Compound	Symmetry	Functional	Mean interband ε2 from 800 to 2500 nm
rhombohedral ordered ScMg0.25Zn0.75	No. 166	ML-r²SCAN	15.7